Compound; Symmetry; System; Theory; Remark; Result
FeTi6SbO16; P2; -; ML-DFT-HSE06; -; ε_inf 5.4
C20H10F10; P-1; -; ML-r2SCAN+rVV10; -; electron effective mass m* 3 m_0
SrTa2O6(100) (Pnma) on an Ag2CdPdS4(001) (I-4) substrate, lattice match 2; -; -; ML-r2SCAN+rVV10 with HSE06 band edges; -; hole barrier from SrTa2O6 into Ag2CdPdS4 -2.8 eV
Ti2Nb12V3Mo3; P-1; -; ML-PBEsol with spin–orbit coupling; -; electron-phonon resistivity at 300 K 76 μΩ-cm
Hg2C2S3I4; P21/c; -; ML-r2SCAN+rVV10; -; rigidity modulus 7 GPa
SnTi2O6; C2/c; (11-1) surface; ML-DFT-r2SCAN; -; ionization energy 7.9 eV
Sr3Ta6Si4O26; P-62m; Sm on Sr's site; ML-DFT-HSE06; "further charges may be stable; 4f levels left out"; E(1+/0) - E_VBM 4.8 eV
Sr2MgGe2O7; P-421m; carriers: electrons; ML-HSE06 with spin-orbit coupling where it matters, over all directions; -; electron effective mass m* 0.4 m_0
(11-26) Be5SeS4 surface; R3m; -; ML-r2SCAN+rVV10; -; E_surf 1.0 J/m2
Mg3BeTe4; I-42m; neutral Te vacancy, Te-rich; ML-r2SCAN+rVV10; -; E_form 3.9 eV
Ho(OH)2Cl; P21/m; -; ML-DFT-r2SCAN; -; electron effective mass m* 1.0 m_0
(213) La4Bi2Te surface; I-42d; -; ML-DFT-r2SCAN; -; E_surf 0.8 J/m2